Approximate values: calculated results with some random noise added.

Our approximate r²SCAN estimate of the binding energy of the solute-vacancy pair (positive when bound) for vacancy-mediated Ga diffusion on the Au sublattice in fcc Au is 0.12 eV.
The migration barrier E$_{m}$ in the [0 0 1] direction for interstitial Au diffusion in polar orthorhombic HfO$_{2}$ (q=-1) (remark: In r2SCAN a form with the displaced host atom further from the guest, or the host further rearranged, lies up to 0.1 eV below the lowest compact form), according to approximate HSE06, is 1.17 eV.
With exchange and correlation described by approximate r2SCAN+rVV10 with HSE06 band edges, the VBO (SnSe$_{2}$ − WSi$_{2}$N$_{4}$) for the WSi$_{2}$N$_{4}$/SnSe$_{2}$ vdW heterojunction (remark: unreliable, as it has next to no gap; this method failed a lab check: barrier for holes) is about -1.11 eV.
Applied to a Ru (10$\bar{1}$3) GB with C and O co-segregated to interstice 1 and the compressed substitutional site respectively, approximate r²SCAN gives the GB segregation energy E$_{seg}$ per defect as -0.99 eV.
With exchange and correlation described by approximate r2SCAN with HSE06 band edges, the barrier height Φ$_{Bn}$ for the ZrW$_{2}$/CdSe(0001) contact (remark: this method failed its lab check) is about -0.58 eV.
With exchange and correlation described by approximate r²SCAN, the E$_{b}$ for $\mathrm{Be_{Ga}}$[-] + $\mathrm{V_{Ga}}$[2-] -> ($\mathrm{Be_{Ga}}$–$\mathrm{V_{Ga}}$)[3-] (isolated defects minus complex) for the $\mathrm{Be_{Ga}}$-$\mathrm{V_{Ga}}$ associate in CuAu-I ordered In$_{0.5}$Ga$_{0.5}$As (P$\bar{4}$m2, ordered alloy phase) (remark: Be_Ga–v_Ga can rearrange into a lower defect; v_Ga can rearrange into a lower defect) is -0.4 eV.
Going by approximate HSE06, the 3D migration barrier for vacancy-mediated Cu diffusion on the Zn sublattice in zinc blende ZnSe (q=-2, unpaired electrons: 1) should be about 1.49 eV.
The approximate HSE06 number for the E$_{b}$ for p-type limit, E$_{F}$ = E$_{v}$ (isolated defects minus complex) of the $\mathrm{Ga_{Si}}$-$\mathrm{Co_{i}}$ associate in diamond cubic Si (Fd$\bar{3}$m) is about 0.61 eV.
We consider B on Al's site next to Mg on Al's site in wurtzite AlN (P63mc), for which the approximate HSE06 (+/0) CTL below the CBM is about 5.28 eV.
